a-Hf-La-Si-Nb-O (cation ratio Hf:La:Si:Nb = 53:20:20:7); ML-r²SCAN+rVV10 (remark: a learned potential made the glass); energy of formation: -3.53 eV per atom
triclinic Mg5Cu4Si2Te6Se5 (P-1, #2), Se antisite on the Te site, growth conditions most conducive to defect formation; ML-r²SCAN with HSE06 band edges (remark: further charges may be stable); midgap formation energy: 0.02 eV